Ga6FeO8 [Fm-3m, cubic]
functional: ML-r2SCAN+U and HSE06
high-frequency dielectric constant: 4.1

Fe2GeSe5 [P-1, triclinic]
functional: ML-r2SCAN+U and HSE06
high-frequency dielectric constant: 10